Estimated by a model fitted to DFT

monoclinic HfO2, complex formed by cadmium substituting for hafnium and strontium substituting for hafnium; ML-estimated hybrid DFT (HSE06) (remark: shallow levels aren't counted); double acceptor level (2−/−) above E_v 1.16 eV
4H-SiC, vacancy-mediated zirconium diffusion on the silicon sublattice, charge state 0; ML-DFT (r2SCAN); migration barrier 5.07 eV